ML estimates for real and hypothetical materials

[ML-r²SCAN+rVV10 with HSE06 band edges] PbI2 (0001) (P63mc) [4H polytype] with a NbIr3 (100) (Pm-3m) overlayer (remark: this method failed a lab check): electron injection barrier = 0.41 eV
[ML-r²SCAN+rVV10] Ag2TeOS2 in #36: predicted band gap = 1.62 eV